At the ML-r2SCAN+rVV10 with HSE06 band edges level, the interface between Rh(001) and Y2SiO5(001) (X2 oxyorthosilicate structure) shows an E_c − E_F at the interface of 3.65 eV. At the ML-r2SCAN+U+rVV10 level, KAgMnI4 (space group I-4) shows a predicted energy gap of 3.11 eV. At the ML-r²SCAN level, crystalline Ni3Ru on top of a-HfO2 (remark: a learned potential made the glass) shows an unrelaxed work of separation of 1.57 J/m^2. At the ML-r2SCAN+rVV10 with HSE06 band edges level, the interface between Pt(111) and C(001) (diamond structure) shows an E_c − E_F at the interface of 4.47 eV. According to ML-r²SCAN, a (0001)-oriented surface of alpha2-trititanium aluminide has a γ_surf of 2.16 J/m^2. According to ML-r²SCAN, the (3-2-12) surface of Ba4PbBi3O12 (space group R-3) has a WF of 4.35 eV. According to ML-r²SCAN, a (11-20)-oriented surface of Chevrel-phase ThMo6S8 has an ionization potential (IP) of 5.34 eV. At the ML-r²SCAN level, Mn on top of a-ZrO2 (remark: a learned potential made the glass; this method failed a lab check) shows an eWF of 4.20 eV. At the ML-r²SCAN level, a (100)-oriented surface of La2Ni2Au (space group Cmmm) shows a WF of 3.35 eV. At the ML-r²SCAN level, Y3Pd4Ga2 (space group C2/m) shows a rigidity modulus of 25.7 GPa. According to ML-r2SCAN+rVV10, a (31-1)-oriented surface of Li2LuYSe4 (space group P2/m) has a γ_surf of 0.57 J/m^2. According to ML-r²SCAN, Ba3CrPu2O9 (space group I4/mmm) has an effective mass of holes of 6.9 m_0. According to ML-r²SCAN, an amorphous SiO2–HfO2 dielectric stack incorporating a layer of Ra–Mo–O with cation fractions of 75% Ra and 25% Mo (remark: a learned potential made the glass; this method failed a lab check; the HfO2 is largely crystalline) has a threshold voltage shift of -1.029 V. At the ML-r²SCAN level, Gd2CuAuO4 (space group P-6m2) shows an ε_s of 11.2. According to ML-r²SCAN, a neutral O-site vacancy in KNaCaCuO2 (space group I-4m2) (in the oxygen-rich limit) has a formation enthalpy of 5.26 eV. According to ML-r2SCAN+U, CsMnZrF7 (space group Cmcm) has an effective mass of holes of 39 m_0. According to ML-r2SCAN+rVV10 with HSE06 band edges, SrTiO3(100) (Pm-3m) with a PdCoO2(01-12) (R-3m) overlayer, coincidence cell 2 (remark: this method failed a lab check) has an E_c − E_F at the interface of 0.66 eV. At the ML-r²SCAN level, a (130)-oriented surface of SrCo2SbN (space group Cmcm) shows a WF of 3.43 eV. According to ML-r2SCAN+rVV10, Sc4ZnCdO8 (space group P-1) has a rigidity modulus of 67 GPa. At the ML-r2SCAN+rVV10 level, a (201)-oriented surface of Pb2SnF8 (space group Pnma) shows an ionization potential (IP) of 8.10 eV. At the ML-DD-RSH-CAM level, Ti at the Li position in KLi4NbO5 (space group P-1) (remark: further charges may be stable) shows a (+1/0) thermodynamic transition level above the valence band edge of 5.77 eV. According to ML-r2SCAN+rVV10 with HSE06 band edges, the Cu(111)–ML PdSe2 interface (remark: this method failed a lab check) has an E_c − E_F at the interface of 0.91 eV. According to ML-r2SCAN+rVV10, the (102) surface of Sr2PdSb2 (space group C2/m) has a γ_surf of 0.70 J/m^2. At the ML-r²SCAN level, an amorphous SiO2–HfO2 dielectric stack incorporating a layer of Th–Yb–O with cation fractions of 50% Th and 50% Yb (remark: a learned potential made the glass; this method failed a lab check; the HfO2 is largely crystalline) shows a threshold voltage shift of -0.305 V.